Formula & Space group & Case & Method & Formation enthalpy [eV] \\
\hline
Al$_{6}$CdPd$_{4}$Pb & #216 & neutral vacancy on the Pd sublattice (V$_{\mathrm{Pd}}$), in the palladium-rich limit & ML-r2SCAN & 1.76 \\
GeO$_{2}$ & #154 & neutral vacancy on the O sublattice (V$_{\mathrm{O}}$), in the oxygen-rich limit & ML-r2SCAN & 3.29 \\
SrAgZn$_{3}$ & #107 & neutral vacancy on the Sr sublattice (V$_{\mathrm{Sr}}$), in the strontium-rich limit & ML-r2SCAN & 2.92 \\
Hf$_{3}$Ti$_{2}$Be$_{2}$Ge$_{3}$O$_{18}$ & #2 & neutral vacancy on the O sublattice (V$_{\mathrm{O}}$), in the oxygen-rich limit & ML-r2SCAN & 4.11 \\
MgCd3Hg4Se4S4 & P21/c & neutral S vacancy, S-rich & ML-r2SCAN+rVV10 & 1.73 \\
La$_{6}$MgAl$_{3}$AsSe$_{13}$ & #143 & neutral vacancy on the Se sublattice (V$_{\mathrm{Se}}$), in the selenium-rich limit & ML-r2SCAN & 3.50 \\
Lu$_{2}$CoB$_{6}$ & #55 & neutral vacancy on the Lu sublattice (V$_{\mathrm{Lu}}$), in the lutetium-rich limit & ML-r2SCAN & 4.63 \\
Zr4InN & P2/m & neutral N vacancy, N-rich & ML-r2SCAN & 4.25 \\
La4Cr2Fe2WO14 & P21/c & neutral O vacancy, O-rich & ML-r2SCAN+U & 5.31 \\
Ba4Ga2O7 & P21/c & neutral O vacancy, O-rich & ML-r2SCAN & 4.42 \\
Ag2AlBO4 & I-4 & neutral O vacancy, O-rich & ML-r2SCAN & 4.07 \\
CuFeIrS$_{4}$ & #74 & neutral vacancy on the Ir sublattice (V$_{\mathrm{Ir}}$), in the iridium-rich limit & ML-r2SCAN & 3.05 \\
Sc$_{2}$MgSnO$_{6}$ & #14 & neutral vacancy on the O sublattice (V$_{\mathrm{O}}$), in the oxygen-rich limit & ML-r2SCAN & 4.78 \\
Sc$_{4}$In$_{3}$Ge & #25 & neutral vacancy on the Sc sublattice (V$_{\mathrm{Sc}}$), in the scandium-rich limit & ML-r2SCAN & 2.13 \\
Gd$_{2}$ZrO$_{5}$ & #62 & neutral vacancy on the Gd sublattice (V$_{\mathrm{Gd}}$), in the gadolinium-rich limit & ML-r2SCAN & 13.45 \\
Sr2Ge & Pnma & neutral Sr vacancy, Sr-rich & ML-r2SCAN & 2.32 \\
CaNi$_{2}$P$_{4}$ & #139 & neutral vacancy on the P sublattice (V$_{\mathrm{P}}$), in the phosphorus-rich limit & ML-r2SCAN & 1.59 \\
BaGa$_{2}$Se$_{4}$ & #70 & neutral vacancy on the Ga sublattice (V$_{\mathrm{Ga}}$), in the gallium-rich limit & ML-r2SCAN+rVV10 & 4.21 \\
BiB2S4 & P4/nnc & neutral S vacancy, S-rich & ML-r2SCAN+rVV10 & 2.99 \\
MgZr$_{4}$N$_{5}$ & #166 & neutral vacancy on the N sublattice (V$_{\mathrm{N}}$), in the nitrogen-rich limit & ML-r2SCAN & 3.61 \\
MnGaAl$_{14}$ & #123 & neutral vacancy on the Al sublattice (V$_{\mathrm{Al}}$), in the aluminum-rich limit & ML-r2SCAN & 0.33 \\
PdGeS & #29 & neutral vacancy on the S sublattice (V$_{\mathrm{S}}$), in the sulfur-rich limit & ML-r2SCAN & 2.62 \\
Ba$_{2}$Ag$_{5}$Al$_{5}$ & #47 & neutral vacancy on the Al sublattice (V$_{\mathrm{Al}}$), in the aluminum-rich limit & ML-r2SCAN & 1.04 \\
NaInS$_{2}$ & #122 & neutral vacancy on the Na sublattice (V$_{\mathrm{Na}}$), in the sodium-rich limit & ML-r2SCAN & 3.74 \\
Li$_{10}$Zn$_{8}$N$_{9}$ & #157 & neutral vacancy on the N sublattice (V$_{\mathrm{N}}$), in the nitrogen-rich limit & ML-r2SCAN & 0.17 \\
Mn$_{4}$ScN$_{5}$ & #71 & neutral vacancy on the N sublattice (V$_{\mathrm{N}}$), in the nitrogen-rich limit & ML-r2SCAN & 0.52 \\
Cs$_{2}$K$_{2}$IrO$_{4}$ & #12 & neutral vacancy on the O sublattice (V$_{\mathrm{O}}$), in the oxygen-rich limit & ML-r2SCAN & 3.27 \\
Pb2Hg2F9 & Pnma & neutral Hg vacancy, Hg-rich & ML-r2SCAN & 3.13 \\
TaAsO$_{5}$ & #12 & neutral vacancy on the Ta sublattice (V$_{\mathrm{Ta}}$), in the tantalum-rich limit & ML-r2SCAN+U & 16.29 \\
Ba$_{8}$Ca$_{8}$O$_{23}$ & #107 & neutral vacancy on the Ca sublattice (V$_{\mathrm{Ca}}$), in the calcium-rich limit & ML-r2SCAN+U & 6.96 \\
NaNb$_{6}$Te$_{8}$ & #147 & neutral vacancy on the Nb sublattice (V$_{\mathrm{Nb}}$), in the niobium-rich limit & ML-r2SCAN+rVV10 & 1.18 \\
CaYNiO$_{4}$ & #107 & neutral vacancy on the O sublattice (V$_{\mathrm{O}}$), in the oxygen-rich limit & ML-r2SCAN & 1.75 \\